# Predictions of a model fitted to DFT for possibly hypothetical materials (not first-principles results)

[ML-DFT-r2SCAN] Mn3N in C2221, (0 0 1) face: E_vac − E_F = 3.94 eV
[ML-DFT-r2SCAN] Zn4RuNb in F-43m: intrinsic resistivity at 300 K = 51 μΩ·cm